Estimates, from a fitted model

Columns: ML-estimated Debye temperature [K]; ML-estimated bulk modulus [GPa]; ML-estimated formation enthalpy [eV/at.]; ML-estimated melting temperature [K]
EuTi2I | 198, 45.3, -0.69, 1400
BaCdBi2 | 153, 34.6, -0.62, 990
InSbPt5 | 234, 188, -0.39, 1500
SiZnSb2 | 280, 59, -0.06, 940
Ce2P3Si5 | 403, 90, -0.73, 1600
Y3Os | 220, 64, -0.26, 1500
K9La3Sc3GePd5 | 154, 20.3, -0.34, 820
TiSnRh2 | 343, 190, -0.78, 2000
CaAg2SnTe3S | 152, 32.4, -0.60, 1000
CaAu0.09Cu0.91As | 315, 66, -0.8, 1400
Y3TbMn7Si7 | 474, 110, -0.60, 1800
NaF0.25Cl0.75 | 339, 29.2, -2.3, 1000
Au0.12Sr2.88Fe2Ge7 | 272, 69, -0.41, 1200
FeCuRhO4 | 398, 153, -1.2, 1400
Eu0.92Ni4Sb6.6Sn5.4 | 256, 83, -0.33, 1100
HfGeRu | 348, 196, -0.8, 2200
LiBr3Cl4 | 146, 9.4, -0.55, 270
HfCd | 235, 95, -0.13, 1600
CaPdP | 303, 89, -1.1, 1600
ZnCeTe3 | 180, 40.5, -1.1, 1300
YCo2B2C | 533, 192, -0.49, 1900
Cs8Yb6Si2Se17 | 146, 26.6, -1.7, 1300
Na3GaAs2 | 255, 30.0, -0.54, 1000
Na2FeO8RbV2 | 405, 64, -2.3, 1200